CdGeO2 (space group P1), at 300 K by ML-r2SCAN+U → phonon thermal conductivity 1.8 W/(m·K)
Mo(IO₃)(OH) (space group #62), absolute temperature 300 K by ML-r2SCAN+rVV10 → phonon thermal conductivity 2.7 W/(m·K)
Ti₂VPO₈ (space group #11), absolute temperature 300 K by ML-r²SCAN → phonon thermal conductivity 9 W/(m·K)
LiAlS₂ (lithium aluminum disulfide) (space group #115), absolute temperature 300 K by ML-r²SCAN → phonon thermal conductivity 37 W/(m·K)
SnI2 (space group R-3m), at 300 K by ML-r2SCAN+U+rVV10 → phonon thermal conductivity 0.9 W/(m·K)
InGa₂PtO₆ (space group #5), absolute temperature 300 K by ML-r2SCAN+U → phonon thermal conductivity 9 W/(m·K)
Ba2As3PtF21 (space group P1), at 300 K by ML-r²SCAN → phonon thermal conductivity 0.6 W/(m·K)
Sr₂NiIrO₆ (space group #87), absolute temperature 300 K by ML-r2SCAN+U → phonon thermal conductivity 2.7 W/(m·K)